At the ML-DFT-r2SCAN level, Pd₂Zn₃Be (P4̄m2) shows a B_0 of 140 GPa.
At the ML-r2SCAN+rVV10 level, Sr2GeAs2 (P21/c) shows a B_0 of 45.3 GPa.
At the ML-DFT-r2SCAN level, NaRu₂Ga₂C (P4/mmm) shows a B_0 of 137 GPa.
At the ML-r2SCAN+U level, CoVO₄ (I4₁md) shows a B_0 of 246 GPa.
At the ML-r2SCAN+rVV10 level, Y₆InC₃Cl₃F₇ (P2₁) shows a B_0 of 67 GPa.
According to ML-r2SCAN+rVV10, Rh2Al (Pnma) has a B_0 of 231 GPa.
According to ML-DFT-r2SCAN, Ni4ZnO5 (R3m) has a B_0 of 201 GPa.
At the ML-DFT-r2SCAN level, Mg3Ga2N4 (C2/c) shows a B_0 of 141 GPa.
According to ML-DFT-r2SCAN, Sc₃Co₂Pd (Cc) has a B_0 of 100 GPa.
At the ML-DFT-r2SCAN level, NaLiTlGaS₄ (I4̄2d) shows a B_0 of 36.9 GPa.
According to ML-r2SCAN+U+rVV10, V₂OF₈ (C2/c) has a B_0 of 17.1 GPa.
At the ML-DFT-r2SCAN level, TiNb2Ge (Cmcm) shows a B_0 of 161 GPa.
At the ML-r2SCAN+rVV10 level, ordered Sr₀.₅Ca₀.₅Te (P6₃/mmc) shows a B_0 of 38.6 GPa.
At the ML-r2SCAN+U level, CrRuF₆ (R3̄) shows a B_0 of 48.0 GPa.
At the ML-DFT-r2SCAN level, Nb₅V (C2/m) shows a B_0 of 159 GPa.
At the ML-DFT-r2SCAN level, Mn₂Cu₁₂SiNi₆ (P6/mmm) shows a B_0 of 168 GPa.